Approximate values from a learned model for real and hypothetical materials:

hexagonal SnTa3S6 (P6_3/mcm) was studied in ML-r2SCAN, where its 44 component of the elastic stiffness tensor in Voigt notation equals 31.3 GPa. orthorhombic La3Tm3ScSn2 (Cmcm) was studied in ML-r2SCAN, where its 44 component of the elastic stiffness tensor in Voigt notation equals 31.9 GPa. Within ML-r2SCAN+rVV10, monoclinic Ba2GeTe2S2 (P2_1/m) is found to have a 44 component of the elastic stiffness tensor in Voigt notation of 19.7 GPa. Within ML-r2SCAN, orthorhombic ordered Hf1.5Zr0.5Pt (Pmc2_1) is found to have a 44 component of the elastic stiffness tensor in Voigt notation of 53.4 GPa. tetragonal Pr3Zr4Ta2Si6C3 (P4/mmm) was studied in ML-r2SCAN, where its 44 component of the elastic stiffness tensor in Voigt notation equals 80.0 GPa. Within ML-r2SCAN, orthorhombic Sr3Ce3Ag7Ge3S6O12 (I222) is found to have a 44 component of the elastic stiffness tensor in Voigt notation of 25.3 GPa. Within ML-r2SCAN, cubic La4AgRu (F-43m) is found to have a 44 component of the elastic stiffness tensor in Voigt notation of 11.4 GPa. Within ML-r2SCAN, monoclinic TaNb3In (C2/m) is found to have a 44 component of the elastic stiffness tensor in Voigt notation of 57.0 GPa. monoclinic Ca2Ti2Sn2C (C2/m) was studied in ML-r2SCAN, where its 44 component of the elastic stiffness tensor in Voigt notation equals 42.5 GPa. monoclinic Ca4Au5Sn3 (Cm) was studied in ML-r2SCAN, where its 44 component of the elastic stiffness tensor in Voigt notation equals 34.4 GPa. orthorhombic As6W5Fe (Immm) was studied in ML-r2SCAN, where its 44 component of the elastic stiffness tensor in Voigt notation equals 108.4 GPa. tetragonal Rh5Ir4 (I4/mmm) was studied in ML-r2SCAN, where its 44 component of the elastic stiffness tensor in Voigt notation equals 229.9 GPa. Within ML-r2SCAN, tetragonal CaIr2Ge2 (P4/nmm) is found to have a 44 component of the elastic stiffness tensor in Voigt notation of 44.6 GPa. Cs2RbInCl6 (R-3m) was studied in ML-r2SCAN+rVV10, where its 44 component of the elastic stiffness tensor in Voigt notation equals 8.5 GPa. Within ML-r2SCAN, orthorhombic AgZn6Al2 (Immm) is found to have a 44 component of the elastic stiffness tensor in Voigt notation of 37.3 GPa. Within ML-r2SCAN, orthorhombic Ta6W7InSb2 (F222) is found to have a 44 component of the elastic stiffness tensor in Voigt notation of 69.2 GPa. ZrRhPt (P-62m) was studied in ML-r2SCAN, where its 44 component of the elastic stiffness tensor in Voigt notation equals 72.1 GPa. Within ML-r2SCAN+rVV10 and r2SCAN, MgCdSe2 (Pm) is found to have a 44 component of the elastic stiffness tensor in Voigt notation of 13.5 GPa. monoclinic Y(NO3)3 (P2_1/c) was studied in ML-r2SCAN+rVV10, where its 44 component of the elastic stiffness tensor in Voigt notation equals 15.1 GPa. Within ML-r2SCAN, monoclinic Zr9Ga6CoCu3Ni2Ru6 (P2_1/m) is found to have a 44 component of the elastic stiffness tensor in Voigt notation of 80.1 GPa. cubic CLaMg4 (F-43m) was studied in ML-r2SCAN, where its 44 component of the elastic stiffness tensor in Voigt notation equals 27.8 GPa. Within ML-r2SCAN, tetragonal ZrScCu2Ge4 (P4mm) is found to have a 44 component of the elastic stiffness tensor in Voigt notation of 82.0 GPa. triclinic La4CoB (P-1) was studied in ML-r2SCAN, where its 44 component of the elastic stiffness tensor in Voigt notation equals 12.8 GPa. Ga2TiSn (P4/mmm) was studied in ML-r2SCAN, where its 44 component of the elastic stiffness tensor in Voigt notation equals 36.3 GPa. tetragonal V3Sc2Pd (P4/mmm) was studied in ML-r2SCAN, where its 44 component of the elastic stiffness tensor in Voigt notation equals 52.3 GPa. Within ML-r2SCAN, rhombohedral Rb3VO3Se (R3c) is found to have a 44 component of the elastic stiffness tensor in Voigt notation of 10.1 GPa. trigonal Ba8Bi15VO48 (P312) was studied in ML-r2SCAN+U, where its 44 component of the elastic stiffness tensor in Voigt notation equals 26.0 GPa. Within ML-r2SCAN, trigonal YMgFe2Ge2 (P-3m1) is found to have a 44 component of the elastic stiffness tensor in Voigt notation of 49.5 GPa. Within ML-r2SCAN, TaMn6Ge6 (P6/mmm) is found to have a 44 component of the elastic stiffness tensor in Voigt notation of 89.5 GPa. cubic MnNiRuMg (F-43m) was studied in ML-r2SCAN, where its 44 component of the elastic stiffness tensor in Voigt notation equals 113.3 GPa. cubic ScGa7 (Fm-3m) was studied in ML-r2SCAN, where its 44 component of the elastic stiffness tensor in Voigt notation equals 13.3 GPa. monoclinic LaPS3 (P2_1/c) was studied in ML-r2SCAN, where its 44 component of the elastic stiffness tensor in Voigt notation equals 25.5 GPa.